Surrogate-model predictions for real and hypothetical materials (not first-principles results):

Compound & Symmetry & Theory & Remark & Highest-frequency Γ mode without LO–TO splitting [cm^-1] \\
\hline
BiGa$_{14}$In$_{7}$Sb$_{2}$ & P-4m2, No. 115 & ML-r²SCAN & without LO-TO splitting & 206 \\
Cs$_{2}$Hf$_{3}$O$_{8}$ & Immm, No. 71 & ML-r²SCAN & without LO-TO splitting & 938 \\
W$_{3}$Mg$_{4}$TeO$_{16}$ & P2, No. 3 & ML-r²SCAN & without LO-TO splitting & 898 \\
CdMgCaP$_{2}$ & P-3m1, No. 164 & ML-r²SCAN & without LO-TO splitting & 323 \\
CdHgSeO & R3m, No. 160 & ML-HSEsol & without LO-TO splitting & 418 \\
Pd$_{2}$Th & P6$_{3}$/mmc, No. 194 & ML-r²SCAN & without LO-TO splitting & 167 \\
Cs2B2O4 & P21/c & ML-r²SCAN & without LO-TO splitting & 1509 \\
Al$_{3}$Ba$_{14}$As$_{4}$P$_{9}$ & P4/nnc, No. 126 & ML-r²SCAN+rVV10 & without LO-TO splitting & 425 \\
CuPd$_{3}$Sb$_{8}$ & R-3, No. 148 & ML-r²SCAN & without LO-TO splitting & 202 \\
Co$_{2}$In$_{5}$AlMn$_{2}$O$_{15}$ & P2$_{1}$/c, No. 14 & ML-r²SCAN+U & without LO-TO splitting & 706 \\
HfErO$_{2}$ & P6$_{3}$/mmc, No. 194 & ML-r²SCANh & without LO-TO splitting & 536 \\
Mn$_{8}$Y$_{8}$Si$_{8}$PN$_{7}$ & Pmmm, No. 47 & ML-r²SCAN & without LO-TO splitting & 734 \\